- AgGa3P2Se2 (P-4m2), neutral Ag vacancy, Ag-rich: ML-r2SCAN meta-GGA defect formation enthalpy ΔH_f 0.22 eV
- Ba3In(CO3)F7 (No. 63), neutral O vacancy defect (Vac_O), oxygen-rich environment: ML-r2SCAN meta-GGA defect formation enthalpy ΔH_f 3.89 eV